We used a machine-learned model to estimate what the named method would give for every value below; these are not calculations or measurements. Some random noise has been added.

The estimated HSE06 functional places the pair binding energy for Bi substituting for Ge paired with the Ga-on-Si substitution at nearest-neighbour distance in SiGe, ordered as zinc blende (the real alloy is random) (remark: all defects neutral) at 1.30 eV.
System: SiGe, ordered as zinc blende (the real alloy is random) containing one Cu atom in place of a host Si atom and O at a site normally held by Ge as nearest neighbours; functional: estimated HSE06; defect binding energy (pair and separate parts all uncharged, positive means bound): 1.7 eV.
The binding energy of the added interstitial for S at an interstitial site trapped by a cluster of four B substituted next to a vacancy in silicon (remark: all defects neutral), according to estimated HSE06, is about 5.2 eV.
The total complex binding energy (summed formation energies of the neutral constituents minus that of the neutral cluster) for a dopant-vacancy complex of composition MgSe3V in germanium, according to estimated HSE06, is about 7.81 eV.
[estimated HSE06] The association energy (energy released on pairing, with all species neutral) for a complex of one Se atom in place of a host Ge atom and Cu substituting for Ge at nearest-neighbour separation in Ge (Fd-3m) is 2.32 eV.
Entry for the 1NN complex of Sb at a site normally held by Ge with Ta occupying one Ge site in SiGe (F-43m): estimated HSE06 neutral-state binding energy = about 0.6 eV.
Going by estimated HSE06, the binding energy (neutral pair relative to its separate neutral parts, positive if bound) for the first-neighbour pair formed by the O_i defect and substitutional Br in Si should be 1.71 eV.
At the estimated HSE06 level, the neutral-interstitial binding energy for Ta at an interstitial site attached to the dopant-decorated vacancy GaV in Si is 2.7 eV.
This section concerns Mg on the Si sublattice and the F_i defect in adjacent positions in the SiGe (F-43m) lattice, whose defect binding energy (pair and separate parts all uncharged, positive means bound) in estimated HSE06 is 1.6 eV.
Method: estimated HSE06; property: pair binding strength (energy by which the neutral pair lies below its separate neutral constituents); structure: the 1NN complex of an extra Co atom between lattice sites with an interstitial Ru atom in SiGe, ordered as zinc blende (the real alloy is random); value: about 0.8 eV.
When the vacancy-dopant cluster In2V in silicon with the Ag interstitial attached is treated with estimated HSE06, the capture energy (drop in energy on adding one neutral interstitial to the neutral cluster) is about 3.0 eV.
The predicted complex binding energy (sum of the two neutral formation energies minus that of the neutral pair) for the W-on-Ge substitution next to B at a site normally held by Ge in germanium, using estimated HSE06, is 0.6 eV.
Within estimated HSE06, the interstitial trapping energy (energy before capture minus energy after, neutral charge states throughout) for C at an interstitial site bound to a vacant site bordered by four P in substitutional positions in Ge (Fd-3m) comes to 1.3 eV.
Note on a complex of one N atom in an interstitial position and S at an interstitial site at nearest-neighbour separation in Si: binding energy (energy released when two neutral defects form a neutral pair) with estimated HSE06 is about 1.67 eV.
Density functional theory with estimated HSE06 puts the pair binding energy (energy of the isolated neutral defects minus that of the neutral pair) for a single Y atom replacing Ge with Na at a site normally held by Ge as its nearest neighbour in SiGe, ordered as zinc blende (the real alloy is random) at 3.13 eV.
The estimated HSE06 number for the neutral-pair binding energy (positive when the pair is more stable than its separate neutral parts) of the first-neighbour pair formed by the Ni-on-Si substitution and the Al interstitial in SiGe is 2.36 eV.
The estimated HSE06 functional places the binding energy (cost of moving the two defects far apart, all species neutral) for the C_i defect immediately neighbouring a single Sc atom replacing Si in SiGe at about 1.1 eV.
In the estimated HSE06 description of a single Al interstitial bound to the B4V cluster in germanium, the attachment energy (one extra neutral interstitial joining a neutral cluster, positive if bound) is 4.9 eV.
